Surrogate-model predictions for known or invented materials (not calculations)

When amorphous Sr45As30Ge25 oxide is calculated with an ML model of a learned potential, the density is 4.12 g/cc.

When Ir4Co (space group #87) is calculated with ML-r2SCAN, the E_f is 0.03 eV atom⁻¹.

When Mn3(NbO3)3·H2O (space group P-1) is calculated with ML-r²SCAN+U, the estimated energy gap is 2.18 eV.

When amorphous Ge0.58Te0.16Se0.13S0.13 is calculated with ML-r²SCAN+rVV10 (remark: a learned potential made the glass), the elastic modulus (E) is 39.1 GPa.

When Mo3Ba2 (space group P4/mbm) is calculated with ML-r2SCAN, the mean linear CTE at 300 K is 13.3 ×10⁻⁶ K⁻¹.

We ran ML-r2SCAN on the (010) surface of LiIn3ZnSi2S7 (space group #9) and found that its ionization potential (IP) is 5.42 eV.

We ran ML-r²SCAN+rVV10 on C16H14N4O2 (space group #7) and found that its conduction-band effective mass is 5.6 m₀.

When Na2MnFeO4 (space group #74) is calculated with ML-r²SCAN+U, the E_f is -1.90 eV atom⁻¹.

We ran ML-r2SCAN on BaPd3Al2 (space group #194) and found that its Drude plasma frequency is 4.89 eV.

We ran an ML model of a dielectric-dependent hybrid with spin–orbit coupling on BaTiO3/Sr0.5Pb0.5Sn0.25Ti0.75O3 on La0.5Y0.5ScO3(001) (remark: this method failed a lab check) and found that its conduction band offset (Sr0.5Pb0.5Sn0.25Ti0.75O3 relative to BaTiO3) is 0.14 eV.

When Te48S7 (space group #5) is calculated with ML-HSE06, the E_f is 0.02 eV atom⁻¹.

We ran ML-r²SCAN+rVV10 on R-3m MgAl2Se4(0001) on F-43m GaAs(110) (remark: this method failed a lab check) and found that its work of separation is 0.20 J m-2.